crystal  symmetry  method  energy width ΔE of the hyperbolic window [eV]
Pd2Zn3  R-3m  ML-r²SCAN  0.000
tetragonal Li5Si3B12  I-4m2, #119  ML-r²SCAN  0.128
tetragonal Y4IrPd3  P4/mmm, #123  ML-r²SCAN  0.000
YTiAs  Pnma  ML-r²SCAN  0.000
monoclinic CaCuGa  C2/m, #12  ML-r²SCAN  0.000
hexagonal Ba6Al8Ga3Ir4  P-6m2, #187  ML-r²SCAN  0.000
tetragonal Ba2AlO4  I4/mmm, #139  ML-r²SCAN  0.036
monoclinic Mg6Pt5  C2/m, #12  ML-r²SCAN  0.000
Y4NSe2S  P2/m  ML-r²SCAN  0.015
rhombohedral La5Mg2ScNi3  R3m, #160  ML-r²SCAN  0.000
W2AlGe3  P4mm  ML-r²SCAN  0.000
Li4Cu2Se6O3  Cmmm  ML-r²SCAN  0.736
rhombohedral BaPdPtAl  R3m, #160  ML-r²SCAN  0.000
rhombohedral BaCrAs2  R-3m, #166  ML-r²SCAN  0.001
orthorhombic VTh4Ni  C222, #21  ML-r²SCAN  0.000
orthorhombic Al2Zn17  Cmmm, #65  ML-r²SCAN  0.000